Estimated by a model fitted to DFT

{"compound": "VTc(110)/Mo5Ge3(110) interface", "method": "estimated r²SCAN+rVV10", "separation work [J/m^2]": 4.86}
{"compound": "LaRh(001)/Ag3PO4(100) interface", "method": "estimated r²SCAN+rVV10", "remark": "this method failed a lab check: work of separation", "separation work [J/m^2]": 2.79}
{"compound": "PtSn2(110)/CuCl(110) interface", "method": "estimated r²SCAN+rVV10", "remark": "this method failed a lab check: work of separation", "separation work [J/m^2]": 0.66}
{"compound": "K3AuO(100)/CaTe(100) interface", "method": "estimated r²SCAN+rVV10", "separation work [J/m^2]": 0.35}
{"compound": "Nb5Se4(100)/CaZn2As2(0001) interface", "method": "estimated r²SCAN+rVV10", "remark": "this method failed a lab check: work of separation", "separation work [J/m^2]": 0.39}
{"compound": "Rh(110)/Cu3NbS4(110) interface", "method": "estimated r²SCAN+rVV10", "remark": "this method failed a lab check: work of separation", "separation work [J/m^2]": 2.53}
{"compound": "I4/mmm WSi2(110) on I-42d CuBS2(101)", "method": "estimated r²SCAN+rVV10", "remark": "this method failed a lab check: work of separation", "separation work [J/m^2]": 1.8}
{"compound": "LaRh2(110)/Ca3AsN(100) interface", "method": "estimated r²SCAN+rVV10", "remark": "this method failed a lab check: work of separation", "separation work [J/m^2]": 1.81}
{"compound": "P63/mmc Ru(10-10) on P-4m2 InGaSb2(001) [zincblende (100)]", "method": "estimated r²SCAN+rVV10", "remark": "this method failed a lab check: work of separation", "separation work [J/m^2]": 2.9}
{"compound": "Zr2Si(211)/In(101) interface", "method": "estimated r²SCAN+rVV10", "separation work [J/m^2]": 2.25}
{"compound": "NbIr(100)/PrOBr(001) interface", "method": "estimated r²SCAN+rVV10", "remark": "this method failed a lab check: work of separation", "separation work [J/m^2]": 0.72}
{"compound": "LiZn(111)/Ti5Si3(0001) interface", "method": "estimated r²SCAN+rVV10", "separation work [J/m^2]": 2.62}